ML-hybrid DFT (HSE06) gives NOF3 (P63mc) a birefringence of 0.043.

ML-DFT (r2SCAN) gives monoclinic cadmium tantalum oxide (Cd2Ta2O7) (C2/m, No. 12) a birefringence of 0.061.

ML-r2SCAN and r2SCAN+rVV10 gives SnSeS (Ima2) a birefringence of 0.350.

ML-hybrid DFT (HSE06) gives triclinic B7H2N7NaO2P (P-1, No. 2) a birefringence of 0.186.

ML-DFT (r2SCAN) predicts that monoclinic strontium sodium scandium selenide (SrNaScSe3) (P21/m, No. 11) has a birefringence of 0.223.

ML-DFT (r2SCAN) predicts that rhombohedral Bi3O21P2Rb3Sr7 (R3m, No. 160) has a birefringence of 0.027.

ML-hybrid DFT (HSE06) predicts that triclinic CuMg2O8P2 (P-1, No. 2) has a birefringence of 0.098.

ML-hybrid DFT (HSE06) gives Na3AsS3 (P213) a birefringence of 0.000.

ML-r2SCAN, of the electrons alone, at long wavelengths predicts that GeHf3O8 (P3121) has a birefringence of 0.033.

ML-r2SCAN and r2SCAN+rVV10 gives Ba8Sr6Te3Se9S2 (Imma) a birefringence of 0.012.

ML-DFT (r2SCAN) gives monoclinic yttrium scandium aluminum oxide (Y3Sc3Al4O15) (Cm, No. 8) a birefringence of 0.035.

ML-r2SCAN, of the electrons alone, at long wavelengths gives monoclinic potassium gallium telluride (KGaTe2) (C2/c, No. 15) a birefringence of 0.298.